| compound | space group | system | method | κ-weighted median phonon speed [km/s] |
|---|---|---|---|---|
| Fr2PtSe2 | Cmc21 | at 300 K | ML-r2SCAN | 1.37 |